Estimates for ideal, clean interfaces

ML-estimated r2SCAN+rVV10 run on tetragonal ZnF₂(100)/tetragonal CuGaS₂(101) finished: interfacial work of separation = 0.92 J/m²
ML-estimated r2SCAN+rVV10 run on monoclinic CaTiSiO₅(100)/hexagonal CaAgP(10-10) finished: interfacial work of separation = 1.06 J/m²